# Approximate values from a learned model for possibly hypothetical materials

1. SrMgGeO4 in P1: ML-r²SCAN highest longitudinal-optic mode frequency at the Brillouin zone centre 849 cm-1
2. Sc2Mn4InHO12 in Cm: ML-r²SCAN+U highest longitudinal-optic mode frequency at the Brillouin zone centre 2183 cm-1
3. NiGe(BO3)2 in R-3: ML-r²SCAN+U highest longitudinal-optic mode frequency at the Brillouin zone centre 1423 cm-1
4. CdV2O6 in P-31m: ML-r²SCAN highest longitudinal-optic mode frequency at the Brillouin zone centre 796 cm-1
5. Cd2OS in I-42d: ML-r²SCAN highest longitudinal-optic mode frequency at the Brillouin zone centre 451 cm-1
6. SrH4Lu2O6 in P-1: ML-r²SCAN+rVV10 highest longitudinal-optic mode frequency at the Brillouin zone centre 3778 cm-1
7. CoTi2O5 (cobalt dititanate) in C2/c: ML-r²SCAN+U highest longitudinal-optic mode frequency at the Brillouin zone centre 830 cm-1
8. K2Zr(NH2)6 in R-3c: ML-r²SCAN highest longitudinal-optic mode frequency at the Brillouin zone centre 3563 cm-1
9. NdFe3(AlO3)4 in R32: ML-r²SCAN+U highest longitudinal-optic mode frequency at the Brillouin zone centre 781 cm-1
10. layered perovskite KLaTiO4: ML-r²SCAN highest longitudinal-optic mode frequency at the Brillouin zone centre 879 cm-1
11. BaSr3Br4F4 in P-1: ML-r²SCAN+rVV10 highest longitudinal-optic mode frequency at the Brillouin zone centre 359 cm-1
12. Se2F in P1: ML-r²SCAN+rVV10 highest longitudinal-optic mode frequency at the Brillouin zone centre 501 cm-1
13. ZnCoSiO4 in Pnma: ML-r²SCAN+U highest longitudinal-optic mode frequency at the Brillouin zone centre 1039 cm-1
14. BaGeSiSe4 in P21/m: ML-r²SCAN+rVV10 highest longitudinal-optic mode frequency at the Brillouin zone centre 461 cm-1
15. SrRb2P4O12 in P4/nbm: ML-r²SCAN highest longitudinal-optic mode frequency at the Brillouin zone centre 1296 cm-1
16. BaSiN2 in R-3m: ML-r²SCAN highest longitudinal-optic mode frequency at the Brillouin zone centre 974 cm-1
17. BeHgSi2P4 in I-4: ML-r²SCAN highest longitudinal-optic mode frequency at the Brillouin zone centre 553 cm-1
18. Dy2Ta2SO11 in P1: ML-r²SCAN+rVV10 highest longitudinal-optic mode frequency at the Brillouin zone centre 1128 cm-1
19. Ni2Hf3O8 in C2/m: ML-r²SCAN+U highest longitudinal-optic mode frequency at the Brillouin zone centre 715 cm-1
20. LaFe3(BO3)4 (lanthanum iron borate) in R32: ML-r²SCAN+U highest longitudinal-optic mode frequency at the Brillouin zone centre 1392 cm-1
21. CaC2Se2O6F6 in R-3: ML-r²SCAN+rVV10 highest longitudinal-optic mode frequency at the Brillouin zone centre 1272 cm-1
22. MgTi2O5 (magnesium dititanate) in C2/c: ML-r²SCAN+U highest longitudinal-optic mode frequency at the Brillouin zone centre 863 cm-1
23. Ra3As2O in Pbam: ML-r²SCAN+rVV10 highest longitudinal-optic mode frequency at the Brillouin zone centre 354 cm-1
24. TiSbF8 in Pbcn: ML-r²SCAN highest longitudinal-optic mode frequency at the Brillouin zone centre 730 cm-1
25. C14H19BF2O3 in P-1: ML-r²SCAN+rVV10 highest longitudinal-optic mode frequency at the Brillouin zone centre 3361 cm-1
26. Zn3BeSe4 in I-42m: ML-r²SCAN highest longitudinal-optic mode frequency at the Brillouin zone centre 486 cm-1
27. wurtzite-stannite Li2CdGeS4: ML-r²SCAN highest longitudinal-optic mode frequency at the Brillouin zone centre 457 cm-1
28. ReO3F (perrhenyl fluoride) in P2/c: ML-r²SCAN+rVV10 highest longitudinal-optic mode frequency at the Brillouin zone centre 1078 cm-1
29. Ba3LaMg4ZrN7 in Pnna: ML-r²SCAN highest longitudinal-optic mode frequency at the Brillouin zone centre 683 cm-1
30. BaCu2O4 in Imma: ML-r²SCAN+U+rVV10 highest longitudinal-optic mode frequency at the Brillouin zone centre 704 cm-1
31. Ca(CH3ON)2(HCO2)3 in C2: ML-r²SCAN highest longitudinal-optic mode frequency at the Brillouin zone centre 3646 cm-1
32. Ag2MgSnS4 in Pmn21: ML-r²SCAN+rVV10 highest longitudinal-optic mode frequency at the Brillouin zone centre 389 cm-1